Learned estimates of DFT results (not simulated directly).

- Si(110)/YIr₂ interface, with segregated Ag: ML-DFT (r2SCAN) interfacial energy 0.09 J/m2
- ZnSe(110)/Ir₂Si interface: ML-DFT (r2SCAN) interfacial energy 1.39 J/m2
- LaIr5 on Si(111), with segregated Mo: ML-DFT (r2SCAN) interfacial energy -1.36 J/m2
- InGaP₂(110)/Ru₂Si interface: ML-DFT (r2SCAN) interfacial energy 0.64 J/m2
- ScPd on diamond(111): ML-DFT (r2SCAN) interfacial energy 2.53 J/m2
- CdSe(101̄0)/Hf₂Pd interface: ML-DFT (r2SCAN) interfacial energy -0.07 J/m2
- 4H-SiC(0001̄)/NiP interface: ML-DFT (r2SCAN) interfacial energy 1.57 J/m2
- CdSe(0001)/ScH₂ interface: ML-DFT (r2SCAN) interfacial energy -0.90 J/m2
- Nb3In on ZnSe(001): ML-DFT (r2SCAN) interfacial energy 0.46 J/m2
- Rh2Ge on Si(001), with segregated Hf: ML-DFT (r2SCAN) interfacial energy -0.70 J/m2
- Si(100)/La₄Rh₃ interface, with segregated As: ML-DFT (r2SCAN) interfacial energy -0.62 J/m2
- InGaAs₂(001)/TiN interface: ML-DFT (r2SCAN) interfacial energy 1.65 J/m2
- RhSi on InAlAs2(001): ML-DFT (r2SCAN) interfacial energy 1.24 J/m2
- Ge(111)/HfCo₂ interface: ML-DFT (r2SCAN) interfacial energy 0.68 J/m2
- AlSb(001)/CaAl₂ interface: ML-DFT (r2SCAN) interfacial energy 0.21 J/m2
- AlGaN₂(101̄0)/CrSi interface: ML-DFT (r2SCAN) interfacial energy 2.31 J/m2